# A fitted model's guesses for known or invented materials (not first-principles results)

Compound, Symmetry, System, Functional, Ionization energy [eV]
SrNbO2(PO4), #66, "(110) face, from the bulk band edges", ML-DFT (r2SCAN), 7.4